Values estimated by a neural network for real and hypothetical materials (not simulated directly):

Calculations on VH2 on Ge(111) with ML-r2SCAN yield a γ_int of 1.08 J/m^2. With ML-r2SCAN, we obtain for Sc3RuC4 on InAlP2(001) a γ_int of -0.47 J/m^2. With ML-r2SCAN, we obtain for LaIr5 on GaAs(100) a γ_int of -0.51 J/m^2. With ML-r2SCAN, we obtain for ScH2 on Ga2AsP(110) a γ_int of 0.37 J/m^2. Calculations on PdCu3 on InAlP2(110) with ML-r2SCAN yield a γ_int of 0.58 J/m^2. Calculations on Ag3Sb on Ge(110) with ML-r2SCAN yield a γ_int of 0.64 J/m^2. With ML-r2SCAN, we obtain for NbSn2 on Si(100) a γ_int of 1.02 J/m^2. Calculations on Nb3Os on ZnO(10-10) with ML-r2SCAN yield a γ_int of 0.36 J/m^2.